ML estimates for materials that may not exist (not first-principles results).

ML-r2SCAN meta-GGA run on SrCa₃Sn₄O₁₂ (#6), absolute temperature 300 K finished: frequency at which the normalised accumulated lattice thermal conductivity reaches 90% = 228 cm⁻¹